Surrogate-model predictions

Formula	Theory	Remark	Interfacial work of separation [J m-2]
TiAlN2(001) (P4/mmm) [rock salt (100)]/Fe2B(101) (I4/mcm) interface	ML-r2SCAN+rVV10	-	3.13
PtTe(0001) (R-3m)/TaN(10-11) (P-62m) interface	ML-r2SCAN+rVV10	-	1.12
Pm-3m HoTl(100) on R-3m Bi2Te2S(0001)	ML-r2SCAN+rVV10	this method failed a lab check: work of separation	2.05
Pm-3m NdZn(100) on Im-3m V(111)	ML-r2SCAN+rVV10	-	3.41
CrB(021) (Cmcm)/Co(0001) (P63/mmc) interface	ML-r2SCAN+rVV10	-	5.46
RuP2(010) (Pnnm)/SrAu2O4(110) (I41/a) interface	ML-r2SCAN+rVV10	-	2.64
P63/mmc Tb(10-11) on P63/mmc Be(0001)	ML-r2SCAN+rVV10	-	2.63
Im-3m Li(100) on Pnma Ca2Ge(001)	ML-r2SCAN+rVV10	this method failed a lab check: work of separation	0.93
NbAs(101) (I41md)/AlSb(110) (F-43m) interface	ML-r2SCAN+rVV10	this method failed a lab check: work of separation	1.69
Pt2Si(100) (I4/mmm)/CsH(100) (Fm-3m) interface	ML-r2SCAN+rVV10	this method failed a lab check: work of separation	0.99
Cd(0001) (P63/mmc)/Ba2TiO4(010) (P21/c) interface	ML-r2SCAN+rVV10	this method failed a lab check: work of separation	0.6
Mo(110) (Im-3m)/CoGe2(110) (Cmce) interface	ML-r2SCAN+rVV10	-	4.23